Learned estimates of DFT results for known or invented materials

With ML-r2SCAN+rVV10 with HSE06 band edges, we obtain for R-3m Pt2Te3(0001) on Pca21 HfO2(110) (remark: this method failed a lab check) an n-type Schottky barrier height of 3.56 eV.
With ML-r2SCAN+rVV10 with HSE06 band edges, we obtain for the orthorhombic Hf3AlN (010)/tetragonal MgF2 (100) contact (remark: this method failed a lab check) an n-type Schottky barrier height of 2.11 eV.
Calculations on the δ-Ni2Si (100)/hexagonal GaN (11-20) contact with ML-r2SCAN+rVV10 with HSE06 band edges (remark: this method failed a lab check) yield an n-type Schottky barrier height of 1.20 eV.
Calculations on Pnma TiSi(001) on P41212 TeO2(101) with ML-r2SCAN+rVV10 with HSE06 band edges (remark: this method failed a lab check) yield an n-type Schottky barrier height of 1.41 eV.
With ML-r2SCAN+rVV10 with HSE06 band edges, we obtain for the cubic LaPb3 (111)/orthorhombic Rh2O3 (100) contact (remark: this method failed a lab check) an n-type Schottky barrier height of 1.13 eV.
Calculations on Im-3m V(100) on Pmn21 Te2SO7(010) with ML-r2SCAN+rVV10 with HSE06 band edges (remark: this method failed a lab check) yield an n-type Schottky barrier height of 2.25 eV.
With ML-r2SCAN+rVV10 with HSE06 band edges, we obtain for Fd-3m LiGa(111) on R-3 CaPdF6(01-12) (remark: this method failed a lab check) an n-type Schottky barrier height of 0.94 eV.
Calculations on P4/mmm NbIr(100) on F-43m SiGe(110) with ML-r2SCAN+rVV10 with HSE06 band edges (remark: this method failed a lab check) yield an n-type Schottky barrier height of 0.80 eV.